monoclinic CuP2 (space group P21/c), N dopant on a P site, in the growth regime where the defect forms most readily by ML-r²SCAN with HSE06 band edges (remark: further charges may be stable) → formation energy with Fermi level in mid gap 1.7 eV
triclinic Al2O14P4Sr (space group P-1), F dopant on an O site, in the growth regime where the defect forms most readily by ML-r²SCAN with HSE06 band edges (remark: further charges may be stable) → formation energy with Fermi level in mid gap 1.3 eV
Zn2TeSe (space group Cm), F on Te's site, in the growth that favours it most by ML-r²SCAN+rVV10 with HSE06 band edges (remark: further charges may be stable) → formation energy with Fermi level in mid gap 1.5 eV
Sr8Hf3Ge5O24 (space group Pmn21), interstitial O, in the growth that favours it most by ML-r²SCAN with HSE06 band edges (remark: further charges may be stable) → formation energy with Fermi level in mid gap 1.6 eV
trigonal AlSe3Si (space group P-31m), C dopant on a Se site, in the growth regime where the defect forms most readily by ML-r²SCAN+rVV10 with HSE06 band edges (remark: further charges may be stable) → formation energy with Fermi level in mid gap 3.6 eV
tetragonal BeCu2SiTe4 (space group I-4), Zn interstitial defect by an ML model of the study of a defect (r²SCAN, against HSE06's band edges) (remark: further charges may be stable) → defect's formation energy in mid-gap, under the growth that favours it 2.7 eV
BiGaIr2S6 (space group P21/m), interstitial Mg, in the growth that favours it most by ML-r²SCAN with HSE06 band edges (remark: further charges may be stable) → formation energy with Fermi level in mid gap 2.5 eV
monoclinic MgMoO4 (space group P2/c), B interstitial defect by an ML model of the study of a defect (r²SCAN, against HSE06's band edges) (remark: further charges may be stable) → defect's formation energy in mid-gap, under the growth that favours it -0.9 eV
orthorhombic GaS6Y3 (space group Cmc21), Si dopant on a Ga site, in the growth regime where the defect forms most readily by ML-r²SCAN with HSE06 band edges (remark: further charges may be stable) → formation energy with Fermi level in mid gap -0.1 eV
SrP2 (space group P21/c), C on P's site, in the growth that favours it most by ML-r²SCAN with HSE06 band edges (remark: further charges may be stable) → formation energy with Fermi level in mid gap 2.3 eV
monoclinic Na3O8P2Y (space group P21), vacant Na site, in the growth regime where the defect forms most readily by ML-r²SCAN with HSE06 band edges (remark: further charges may be stable) → formation energy with Fermi level in mid gap -0.6 eV
monoclinic Ag2CeRb2S4 (space group C2/m), vacant Ag site, in the growth regime where the defect forms most readily by ML-r²SCAN+rVV10 with HSE06 band edges (remark: further charges may be stable) → formation energy with Fermi level in mid gap 0.3 eV
trigonal La2O2Se (space group P-3m1), Cl dopant on an O site, in the growth regime where the defect forms most readily by ML-r²SCAN with HSE06 band edges (remark: further charges may be stable) → formation energy with Fermi level in mid gap 0.6 eV
rhombohedral PtSi64 (space group R-3m), Bi interstitial defect by an ML model of the study of a defect (r²SCAN, against HSE06's band edges) (remark: further charges may be stable) → defect's formation energy in mid-gap, under the growth that favours it 3.9 eV
Al2MoO6 (space group P42/mnm), Nb on Mo's site, in the growth that favours it most by ML-r²SCAN with HSE06 band edges (remark: further charges may be stable) → formation energy with Fermi level in mid gap 1.6 eV
La2BeO4 (space group P21), La on Be's site, in the growth that favours it most by ML-r²SCAN with HSE06 band edges (remark: further charges may be stable) → formation energy with Fermi level in mid gap 1.2 eV